Learned estimates of DFT results for possibly hypothetical materials (not simulated directly)

Task: estimate the ML-r2SCAN meta-GGA result for YAlCr$_2$S$_6$ [P2$_1$/m] (remark: without LO-TO splitting).
Answer: top zone-centre optical mode 466 1/cm

Q: What does an ML model of a learned potential give for Si$_{0.69}$La$_{0.15}$Sc$_{0.16}$O$_{1.27}$N$_{0.38}$ glass?
A: The density is 3.4 g/cm3.

Q: What does ML-r2SCAN+rVV10 with HSE06 band edges give for Al on In's site in CuInGeSe4 [I-4] (remark: further charges may be stable)?
A: The trap level E$_t$ − E$_v$ (+1/0) is 0.0 eV.

Task: estimate the ML-r2SCAN with HSE06's shift result for K$_{0.44}$Sr$_{0.3}$Si$_{0.26}$O$_{0.76}$N$_{0.19}$ glass (remark: a learned potential made the glass; this method failed a lab check).
Answer: estimated optical band gap E$_g$ from the Tauc plot 3.3 eV

Task: estimate the ML-r2SCAN+rVV10 result for Ba$_2$CdI$_6$ [P2$_1$/c].
Answer: hole effective mass m$_h$* 2.3 m₀

Q: What does ML-r2SCAN+rVV10 give for Ti$_5$Si$_3$(10$\bar{1}$0) on ZnSnP$_2$(101) (remark: this method failed a lab check)?
A: The work of interfacial separation is 3.0 J/m².

Q: What does ML-r2SCAN meta-GGA give for RbBaBr$_3$ [R$\bar{3}$]?
A: The bulk modulus B$_0$ is 14 GPa.

Q: What does ML-r2SCAN+rVV10 with HSE06 band edges give for HfSi(110)/orthorhombic BaTiO$_3$(100) (remark: this method failed a lab check)?
A: The Schottky barrier Φ$_n$ is 0.3 eV.

Q: What does ML-HSE06+SOC give for the GaSb–In$_{0.9375}$Ga$_{0.0625}$P$_{0.625}$Sb$_{0.375}$ heterointerface on a (001) ZnTe substrate (remark: this method failed a lab check)?
A: The CBM of In$_{0.9375}$Ga$_{0.0625}$P$_{0.625}$Sb$_{0.375}$ relative to GaSb is -0.5 eV.

Task: estimate the ML-r2SCAN+U and HSE06 result for Mg$_3$Cr$_4$(PO$_4$)$_6$ [Amm2].
Answer: ion-clamped dielectric constant 3.0

Task: estimate the ML-HSE06 hybrid DFT result for Se$_{51}$Ge$_{18}$As$_{16}$Te$_{15}$ glass (remark: a learned potential made the glass).
Answer: estimated E$_g$ (without band tails) 2.0 eV

Task: estimate the ML-r2SCAN+rVV10 result for Li$_3$P(0001) on InTaO$_4$(010) (remark: this method failed a lab check).
Answer: work of interfacial separation 1.3 J/m²

Q: What does ML-r2SCAN+rVV10 give for 1L-MoSi$_2$N$_4$ contacted by Pd(100)?
A: The unrelaxed interfacial cleavage energy is 0.7 J/m².

Task: estimate the ML-r2SCAN meta-GGA result for HfO$_2$ with a largely disordered Sb$_3$Zr overlayer, with 4.5 interfacial O atoms per nm² (remark: a learned potential made the glass).
Answer: work of separation with slabs frozen at the interface geometry 3.0 J/m²

Task: estimate the ML-HSE06 hybrid DFT result for the (11$\bar{2}$0) K$_8$Pr$_7$YSn$_8$Se$_{24}$ surface [P3m1] (from the bulk band edges) (remark: 4f levels left out).
Answer: E$_{vac}$ − E$_{VBM}$ 4.2 eV

Task: estimate the ML-r2SCAN+rVV10 with HSE06 band edges result for V(110) on a C(001) (diamond type) substrate.
Answer: Schottky barrier Φ$_n$ 4.1 eV

Task: estimate the ML-r2SCAN with HSE06 band edges result for fluorine at the oxygen position in Ag$_2$MgGeO$_4$ [I$\bar{4}$] (remark: further charges may be stable).
Answer: trap level E$_t$ − E$_v$ (+1/0) 1.9 eV

Task: estimate the ML-r2SCAN meta-GGA result for MnFeSi$_5$ [Pm].
Answer: estimated bandgap 0.0 eV

Q: What does an ML model of the study of a defect (r2SCAN, against HSE06's band edges) give for O vacancy in CsTlMgZrO4 [Pbcm] (remark: further charges may be stable)?
A: The defect formation energy at mid-gap under the most favorable growth conditions is 2.1 eV.

Task: estimate the ML-r2SCAN+rVV10 result for 1L-PbI$_2$ contacted by Pb(111).
Answer: unrelaxed interfacial cleavage energy 0.3 J/m²

Task: estimate the ML-HSE06+SOC result for the Al$_x$Ga$_{1-x}$As (x = 0.8125)–In$_{0.3125}$Al$_{0.4375}$Ga$_{0.25}$As heterointerface on a (001) GaAs substrate (remark: this method failed a lab check).
Answer: VBM of Al$_{0.8125}$Ga$_{0.1875}$As relative to In$_{0.3125}$Al$_{0.4375}$Ga$_{0.25}$As -0.3 eV

Q: What does ML-r2SCAN meta-GGA give for Mo3IrN [Cmcm]?
A: The intrinsic resistivity at 300 K is 56 micro-ohm cm.

Q: What does ML-r2SCAN meta-GGA give for LaTiTaO6 [Pna21]?
A: The formation energy is -3.5 eV per atom.

Q: What does ML-HSE06, on the structure from r2SCAN+U give for Sr$_5$Y$_8$Mn$_4$O$_{21}$ [I4/m]?
A: The electronic contribution to the relative permittivity at the HSE06 level is 3.8.

Q: What does ML-r2SCAN+rVV10 give for the (11$\bar{1}$) Ba$_4$Rh$_2$O$_7$ surface [P2$_1$/c]?
A: The E$_{vac}$ − E$_{VBM}$ is 2.3 eV.

Task: estimate the ML-r2SCAN+rVV10 result for Y$_2$PtO$_2$ [I4/mmm].
Answer: estimated bandgap 0.0 eV

Task: estimate the ML-r2SCAN+rVV10 result for Se$_{86}$Sb$_8$As$_6$ glass (remark: a learned potential made the glass).
Answer: ΔE$_f$ 0.0 eV per atom

Q: What does ML-r2SCAN meta-GGA give for an isolated Si solute atom in face-centered cubic gold?
A: The dissolution energy from the elemental solute is 1.0 eV.

Q: What does ML-r2SCAN+rVV10 give for Se$_{72}$Ti$_{23}$Ge$_5$ glass (remark: a learned potential made the glass)?
A: The tensile modulus is 25 GPa.

Q: What does ML-B3LYP give for HfGe$_{53}$ [F$\bar{4}$3m]?
A: The estimated bandgap is 0.9 eV.

Q: What does ML-r2SCAN meta-GGA give for the (110) MoReP$_2$ surface [Pmc2$_1$]?
A: The γ$_{surf}$ is 1.8 J/m².

Q: What does an ML model of the study of adsorption in HSE06 (starting from r2SCAN's structures) give for the (110) surface of Sc3Zn3Cu8Sn6Sb5 [P4/nmm]?
A: The HSE06 adsorption energy of H is -0.4 eV.